# Surrogate-model predictions for materials that may not exist (not calculations)

[ML-r2SCAN] Sr2YNbO6 (#12): predicted bandgap energy = 3.75 eV